Machine-learning estimates for real and hypothetical materials (not first-principles results).

[ML-r2SCAN] Mn₃Rh₅ (Cmmm): formation energy = -0.30 eV per atom